formula  symmetry  theory  result
monoclinic CuAs2O6  C2/m  ML-DFT-r2SCAN  volume dependence of the magnetic moment, ∂ln m/∂ln V -0.03
cubic Mg3Ga3Na4O12I  P-43n  ML-DFT-r2SCAN  largest ωLO among the polar modes 814 cm-1